Within ML-r2SCAN, Nd2MgPtO6 (P21/c) is found to have an ionic permittivity of 10.6.
ZnRaF4 (I4/mcm) was studied in ML-r²SCAN+U, where its m_h (∥ ab) equals 4.1 m_e.